monoclinic Mg2UNa2S6 (C2/m) was studied in ML-r2SCAN + SOC, where its conduction spin splitting equals 0.0 meV.
Within ML-r2SCAN + SOC, RaCaMgN2 (Cmc21) is found to have a conduction spin splitting of 0.0 meV.
triclinic ordered Mg2.625Cd0.375As2 (P1) was studied in ML-r2SCAN + SOC, where its conduction spin splitting equals 0.1 meV.
cubic AlPtTa (F-43m) was studied in ML-r2SCAN + SOC, where its conduction spin splitting equals 3.9 meV.
Within ML-r2SCAN + SOC, Ba2SnO5 (I4mm) is found to have a conduction spin splitting of 0.1 meV.
Within ML-r2SCAN + SOC, rhombohedral Be4LiBN4 (R-3m) is found to have a conduction spin splitting of 0.0 meV.
Within ML-r2SCAN + SOC, orthorhombic Ga3NaI8 (Pmmn) is found to have a conduction spin splitting of 0.0 meV.
Within ML-r2SCAN + SOC, orthorhombic ZrSe2O6 (Pnma) is found to have a conduction spin splitting of 0.0 meV.